Estimated by a model fitted to DFT

| Crystal | Functional | Remark | Ideal work of separation [J/m2] |
|---|---|---|---|
| rhombohedral Sb2Te3(0001)/trigonal HfSe2(0001) interface | estimated r2SCAN+rVV10 | - | 0.2 |
| orthorhombic ZrSi(010)/tetragonal Ba2OTe(001) interface | estimated r2SCAN+rVV10 | this method failed a lab check: work of separation | 0.5 |
| tetragonal Y2BiO2(001)/orthorhombic HfGeTe4(010) interface | estimated r2SCAN+rVV10 | this method failed a lab check: work of separation | 1.9 |
| Fm-3m VH2(111) on Pm-3m TbHg(111) | estimated r2SCAN+rVV10 | - | 2.3 |
| cubic Cu(100)/orthorhombic Y3Ge5(011) interface | estimated r2SCAN+rVV10 | - | 2.4 |
| hexagonal TiSe(10-10)/monoclinic MgMoO4(110) interface | estimated r2SCAN+rVV10 | this method failed a lab check: work of separation | 0.2 |
| I4/mmm ZrH2(101) on I-42d ZnSiAs2(100) | estimated r2SCAN+rVV10 | this method failed a lab check: work of separation | 1.4 |
| Imm2 Cu2GeTe3(010) on Fm-3m VH2(110) | estimated r2SCAN+rVV10 | - | 1.1 |